# ML estimates

(010)-oriented C9H7Cl2NO surface [P-1] by ML-r²SCAN => surface energy 0.06 J/m²